Machine-learning estimates for real and hypothetical materials.

With ML-r²SCAN with HSE06 band edges, we obtain for a RhBi2/AlGaAs2(110) Schottky junction (remark: this method failed a lab check) an n-type Schottky barrier of 0.98 eV.

Calculations on a Zr5Si3/diamond(100) Schottky junction with ML-r²SCAN with HSE06 band edges (remark: this method failed a lab check) yield an n-type Schottky barrier of 3.98 eV.

With ML-r²SCAN with HSE06 band edges, we obtain for an IrGa/BP(001) Schottky junction (remark: this method failed a lab check) an n-type Schottky barrier of 1.29 eV.

Calculations on a Fe5Si3/4H-SiC(000-1) Schottky junction with ML-r²SCAN with HSE06 band edges (remark: this method failed a lab check) yield an n-type Schottky barrier of 1.36 eV.

Calculations on TiSb on AlGaN2(000-1) with ML-r²SCAN with HSE06 band edges (remark: this method failed a lab check) yield an n-type Schottky barrier of 1.09 eV.

With ML-r²SCAN with HSE06 band edges, we obtain for a ZrNi2Si2/Ga2AsP(001) Schottky junction (remark: this method failed a lab check) an n-type Schottky barrier of 1.09 eV.

Calculations on an YB2/AlGaN2(000-1) Schottky junction with ML-r²SCAN with HSE06 band edges (remark: this method failed a lab check) yield an n-type Schottky barrier of 0.47 eV.

Calculations on a RhTe2/β-Ga2O3(100) Schottky junction with ML-r²SCAN with HSE06 band edges (remark: this method failed a lab check) yield an n-type Schottky barrier of 1.28 eV.

With ML-r²SCAN with HSE06 band edges, we obtain for ZrRu on GaP(110) (remark: this method failed a lab check) an n-type Schottky barrier of 1.05 eV.

With ML-r²SCAN with HSE06 band edges, we obtain for a Mo3P/Si(111) Schottky junction, with Bi segregated at the interface (remark: this method failed a lab check) an n-type Schottky barrier of 0.42 eV.

Calculations on a HfN/Ge(110) Schottky junction with ML-r²SCAN with HSE06 band edges (remark: this method failed a lab check) yield an n-type Schottky barrier of 0.67 eV.

Calculations on ScIr on Ge(110) with ML-r²SCAN with HSE06 band edges (remark: this method failed a lab check) yield an n-type Schottky barrier of 0.39 eV.